Estimates, from a fitted model

Columns: ML-estimated band gap [eV]; ML-estimated volume per atom [Å³]; ML-estimated Debye temperature [kelvins]; ML-estimated linear thermal expansion coefficient [10⁻⁶/K]
NbSbSe4: 0.9 24.9 194 13.7
Cl2GaO3RbZn2: 5.4 21.0 244 16.1
Cs0.5Rb0.5HoS2O8: 7.3 14.98 306 18.4
LiP2S6Yb: 1.8 20.9 244 16.7
K1.94Rb0.06S: 2.2 33.9 244 29.7
Ba3S9Sb4: 2.0 27.6 203 16.6
Dy0.02Nd0.98NbO4: 4.7 13.32 405 9.3
Sn0.93Co0.07S2 [P-3m1]: 1.9 22.5 235 11.3
S4Sm2Sr [Fd-3m]: 2.7 25.0 273 11.7
Sn0.95Ge0.05S: 1.1 24.4 222 14.8
Cs2S8Sb2Se2Si3: 2.4 27.9 186 20.0
Na2Zn0.94Cd0.06Sn2S6 [Fdd2]: 2.9 25.4 213 14.7
Sn0.02In0.98AgO2: 2.8 14.58 292 6.9
RbPrCs2Br6 [Fm-3m]: 5.1 42.7 118 33.4
BaF4Rb2: 9.8 21.8 232 26.4
BFe2GdO6: 2.2 10.52 499 7.9
La2.85Al0.15S4: 2.4 24.5 278 13.9
SrSnP2Na0.6O7.4: 4.3 14.08 366 13.5
Ge0.1Hg0.9S: 1.5 24.1 155 11.8
Cl2Cs5N: 1.4 40.3 101 33.4
Zn0.56Cd0.44Te: 1.9 30.3 189 7.3
Rb2Te2Zn: 3.1 38.5 142 27.0
Ag2CoO2Sr2Te2: 1.4 19.95 193 16.8
Tb0.4Sm1.6SO2: 4.0 17.47 373 9.6
BaSbF7: 6.4 14.90 263 19.3
AlRb3Te3: 2.8 41.7 128 28.6
CdSe0.88Te0.12: 1.6 28.5 179 4.0
In0.05Ga0.95N: 3.1 11.69 608 4.1
InNd4SbSe10Tl2: 1.4 27.1 194 14.0
As2Pd3S8: 1.9 22.2 186 14.7
Al1.97Cr0.03O3 [R-3c]: 5.8 8.55 1011 6.4
I4K6Te: 3.7 43.4 137 36.1